Estimates, from a fitted model

Columns: ML-estimated volume per atom [Å³ per atom]; ML-estimated total thermal conductivity [W m⁻¹ K⁻¹]; ML-estimated modulus of rigidity [GPa]
Cl18 Cs1 La1 Nb6 is 24.2, 1.26, 14
C3 Co5 La2 is 13.30, 5.3, 64
Ce1 Mn1 O3 (P4mm) is 12.16, 3.05, 66
I2 Nd1 Si2 (I4/mmm) is 29.9, 11.0, 15
Ba3BN3 is 21.0, 1.72, 18
DyNaS2H2O9 is 11.84, 1.39, 23
P2<sub>1</sub>/c MnSn<sub>0.96</sub>W<sub>0.04</sub>H<sub>16</sub>C<sub>4</sub>Se<sub>3</sub>N<sub>4</sub> is 11.87, 1.66, 8
Ge3 Hf6 K1 La1 O20 is 13.53, 2.58, 62
B4 Ho1 Ti1 (Pbam) is 10.16, 54, 200
SrMn2Te2O7 is 15.55, 1.27, 27
As1 Br1 F6 O2 is 15.08, 1.16, 8.0
C2/c Sr2.75Ca0.25Te3O4 is 22.0, 1.55, 23
Br1 H2 O2 Yb1 is 12.51, 2.81, 31
KTmSeC<sub>2</sub>H<sub>2</sub>O<sub>9</sub> is 12.51, 1.21, 18
F4 Mg1 Na2 is 12.02, 4.94, 32
H12C4Se6S2O13 is 12.22, 1.01, 9
Cu2 O13 P2 Sr2 Te2 is 13.32, 1.76, 35
In<sub>0.98</sub>Ga<sub>0.02</sub>N is 15.25, 55, 59
FeAs<sub>0.9</sub>P<sub>0.1</sub>H<sub>4</sub>O<sub>6</sub> is 9.66, 2.75, 28
B6 Cl6 Li1 is 18.29, 1.94, 9
GdAuMg<sub>0.9</sub>In<sub>0.1</sub> is 22.8, 11.7, 26
Be1 Cs2 F4 (R-3) is 19.93, 1.00, 10
Co2 In1 Ti1 is 13.90, 27.7, 75
NaNb2W3O14 is 14.01, 1.72, 41
Mn3 O8 Sr2 is 12.39, 3.67, 57
Cl2 Cs2 O6 Pb1 S2 is 21.3, 0.69, 10
Ge13 Sr1 is 21.7, 12.1, 33
CrH<sub>4</sub>C<sub>6</sub>SeCl<sub>3</sub>As<sub>2</sub> is 17.06, 1.90, 7.1
Bi1 Ir1 O6 Sr2 is 14.12, 1.72, 43
Br4 H8 Ir1 O2 Pb4 (P2<sub>1</sub>/m) is 18.11, 0.64, 10
Ba2 Cs1 O10 Ta3 is 15.37, 1.71, 58
C<sub>5</sub>HION is 14.90, 2.89, 7.0